Estimates, from a fitted model

# ML-estimated band gap [electron volts]; ML-estimated Debye temperature Θ_D [K]; ML-estimated enthalpy of formation [eV/atom]
RbMg0.94Sn0.06O2: 3.8 359 -2.14
C6CrCs3N18Si9: 3.1 490 -0.78
Cu2ZnSn0.4Si0.6S4: 2.2 334 -0.65
ITa2Te8: 0.39 145 -0.27
Br18Hg19P10: 2.1 125 -0.42
Ba2ErNbO6: 3.8 439 -3.44
KCd0.95Mg0.05As: 0.54 213 -0.51
Co0.2Mn2.8O4: 2.0 485 -2.00
NaNdO8Se2: 4.7 351 -1.78
Sm2Ga0.33Sb0.6Bi0.4S5: 1.7 258 -1.56
K0.9Rb0.1Cl: 8.2 219 -2.26
AgAl2Te4Tl: 1.4 161 -0.47
monoclinic K2CN1.92O0.08 (space group C2/m): 4.3 300 -0.56
Ca1.9Mn0.1V2O7: 2.1 453 -2.88
Na2O3Pd: 1.5 442 -1.25
Sr0.8Zn0.2O: 4.4 400 -2.80